At the ML-r2SCAN+rVV10 level, the (010) surface of HgCd2S3 (space group Cmc21) (from the bulk band edges) shows an ionization potential (IP) of 6.14 eV.

According to ML-r2SCAN+U, a (001)-oriented surface of Mn8Pd7PbO31 (space group P1, no. 1) (from the bulk band edges) has an ionization potential (IP) of 6.99 eV.

According to ML-r2SCAN, the (111) surface of RaB2C2S7 (space group P21/c) (from the bulk band edges) has an ionization potential (IP) of 5.82 eV.

According to ML-HSE06, a (10-11)-oriented surface of BaCa2P2 (space group P-3m1, no. 164) (from the bulk band edges) has an ionization potential (IP) of 3.63 eV.

According to ML-r2SCAN, a (11-20)-oriented surface of Gd6CrO12 (space group R-3, no. 148) (from the bulk band edges) has an ionization potential (IP) of 3.97 eV.

According to ML-HSE06, a (210)-oriented surface of Ca5GeP2 (space group Pnma, no. 62) (from the bulk band edges) has an ionization potential (IP) of 3.16 eV.

According to ML-HSE06, a (101)-oriented surface of indium titanate (In2TiO5) (space group Pnma, no. 62) (from the bulk band edges) has an ionization potential (IP) of 7.79 eV.

At the ML-r2SCAN level, a (101)-oriented surface of Mg3Cu2Fe2O5S2 (space group I4/mmm, no. 139) (from the bulk band edges) shows an ionization potential (IP) of 4.35 eV.

According to ML-HSE06, the (10-1) surface of BaLaAlO4 (space group P21/m) (from the bulk band edges) has an ionization potential (IP) of 5.15 eV.

According to ML-r2SCAN, the (100) surface of TaSi3AgO9 (space group C2/c) (from the bulk band edges) has an ionization potential (IP) of 6.52 eV.

At the ML-r2SCAN level, a (100)-oriented surface of lutetium orthovanadate (LuVO4) (space group I41/amd, no. 141) (from the bulk band edges) shows an ionization potential (IP) of 8.12 eV.

According to ML-HSE06, a (2-1-12)-oriented surface of RbAgSO4 (space group P31c, no. 159) (from the bulk band edges) has an ionization potential (IP) of 6.77 eV.

According to ML-r2SCAN+rVV10, a (100)-oriented surface of LiSr2US5 (space group Cmc21, no. 36) (from the bulk band edges) has an ionization potential (IP) of 5.00 eV.

According to ML-r2SCAN+U, the (110) surface of Na2ThO2(BO3) (space group Cmcm) (from the bulk band edges) has an ionization potential (IP) of 4.84 eV.

At the ML-r2SCAN+U level, the (10-2) surface of DyGaO3 (space group P21) (from the bulk band edges) (remark: 4f levels left out) shows an ionization potential (IP) of 6.88 eV.

According to ML-HSE06, a (20-1)-oriented surface of BaSr3Al2Ga2O10 (space group C2, no. 5) (from the bulk band edges) has an ionization potential (IP) of 6.50 eV.